Estimated by a model fitted to DFT

Formula; Method; Remark; Work of separation [J/m²]
hexagonal TiB₂(0001) on top of tetragonal InGaP₂(112) [zincblende (110)]; ML-r2SCAN+rVV10; this method failed a lab check: work of separation; 3.33
rhombohedral LaCuO₂(01-12) on top of trigonal BaMg₂Bi₂(10-11); ML-r2SCAN+rVV10; -; 0.78
monoclinic Ta₂O₅(100) on top of tetragonal Ca₃BN₃(110); ML-r2SCAN+rVV10; -; 1.56
tetragonal ZnGeP₂(110) on top of orthorhombic Y₃TaO₇(100); ML-r2SCAN+rVV10; -; 0.94
tetragonal CdSiAs₂(101) on top of trigonal BaZnO₂(10-12); ML-r2SCAN+rVV10; -; 1.25
P63/mmc Zr2InN(0001) on Pm-3m PrMg(100); ML-r2SCAN+rVV10; -; 2.27
α-MoB(001) on top of hexagonal Ni₃N(0001); ML-r2SCAN+rVV10; -; 5.37
B20 PdGa(100) on top of cubic LaSe(100); ML-r2SCAN+rVV10; -; 1.61
AgMg(110)/TiAl-terminated Ti₃AlC(001) interface; ML-r2SCAN+rVV10; this method has passed no lab check, and failed one on pairs that react; 2.09
orthorhombic CoGe₂(110) on top of orthorhombic Y₃Ge₄(001); ML-r2SCAN+rVV10; -; 2.44
α-Ti₃AlC₂(0001) on top of hexagonal BeO(0001)B; ML-r2SCAN+rVV10; this method failed a lab check: work of separation; 2.95
B2 TbMg(111) on top of α-V₃S(110); ML-r2SCAN+rVV10; -; 2.58
oP₁₀-CrB₄(101) on top of bcc Mo(111); ML-r2SCAN+rVV10; -; 4.36
monoclinic Ni₃Sn₄(100) on top of bcc Mo(100); ML-r2SCAN+rVV10; -; 4.26
Fm-3m Mg2Si(110) on Fm-3m RbCl(100); ML-r2SCAN+rVV10; -; 0.28
Pnnm InS(100) on I41/a BaWO4(001); ML-r2SCAN+rVV10; -; 0.28
orthorhombic CoGe₂(111) on top of cubic TiN(100); ML-r2SCAN+rVV10; -; 1.23
trigonal TiTe₂(0001) on top of orthorhombic Cu₃Sn(021); ML-r2SCAN+rVV10; -; 0.68
hexagonal ScTe(10-10) on top of orthorhombic ZrPtGe(001); ML-r2SCAN+rVV10; -; 1.56
orthorhombic Pb₂OClF(010) on top of tetragonal BiOBr(001); ML-r2SCAN+rVV10; -; 0.25
Au(111)/GaN(11−20) interface; ML-r2SCAN+rVV10; this method failed its lab check; 1.33
tetragonal GeO₂(101) on top of corundum-type Mg₄Nb₂O₉(0001); ML-r2SCAN+rVV10; -; 1.04
Ir(001)/W₂B(101) interface; ML-r2SCAN+rVV10; this method has passed no lab check, and failed one on pairs that react; 6.38
orthorhombic CaTi₂O₄(010) on top of tetragonal CuBSe₂(110); ML-r2SCAN+rVV10; this method failed a lab check: work of separation; 1.11
I4/mcm Ta2Ni(110) on P-421m AgYTe2(101); ML-r2SCAN+rVV10; this method failed a lab check: work of separation; 2.31
Cu3Au(111) on Na2O(110) (antifluorite structure); ML-r2SCAN+rVV10; this method failed a lab check: a work of adhesion's change between two substrates; 1.1
P21/m In6S7(001) on Fm-3m PbSe(111); ML-r2SCAN+rVV10; -; 0.29
P-3m1 TiTe2(0001) on P42/mnm TiO2(100); ML-r2SCAN+rVV10; this method failed a lab check: work of separation; 0.22
hexagonal HfB₂(10-11) on top of cubic YH₂(110); ML-r2SCAN+rVV10; -; 2
Fm-3m Ca(100) on Pm-3m BaSnO3(100); ML-r2SCAN+rVV10; this method failed a lab check: work of separation; 3.39
rock-salt PaN(100) on top of tetragonal ZrSiS(001); ML-r2SCAN+rVV10; -; 2.26
orthorhombic V₃B₄(001) on top of rock-salt MgO(100); ML-r2SCAN+rVV10; this method failed a lab check: work of separation; 2.98